Crystal; Space group; Case; Functional; Mean electron effective mass [electron masses]
NaHoP2O7; P21/c; -; ML-r²SCAN; 0.54
NiFe2Cl6; P21; -; ML-r2SCAN+U+rVV10; 18.1
C6H7N3O2; P21/c; -; ML-r2SCAN+rVV10; 5.4
Ra2PbHfO6; Fm-3m; -; ML-r2SCAN, without spin-orbit coupling, over all directions; 0.36
K5Rb3Fe3WBr18; Pccm; -; ML-r2SCAN+U+rVV10; 16.0
BaTa2O6; Pbam; -; ML-HSE06 with spin-orbit coupling where it matters, over all directions; 1.04
Ba2Sr4Ca7FeGe4N15; P1; carriers: electrons; ML-HSE06 with spin-orbit coupling where it matters, over all directions; 2.43
Ba2La2LuZnO3F9; P4/nmm; -; ML-r²SCAN; 0.82
Sr3As2; P21212; -; ML-r2SCAN+rVV10; 0.250
RbGe; P-43n; -; ML-r²SCAN; 0.83
Ag2PdSiS4; I41/amd; -; ML-r²SCAN; 0.63
NH4SmHP3O10; P-1; -; ML-r2SCAN+rVV10; 0.55
GeHf3O8; P3221; -; ML-r²SCAN; 1.62
RbTmO2; R-3m; -; ML-HSE06 with spin-orbit coupling where it matters, over all directions; 0.53
Tl2W2O7; P21/c; -; ML-r²SCAN; 1.87
CeGd7Au8O16; Pnnm; -; ML-r²SCAN; 1.41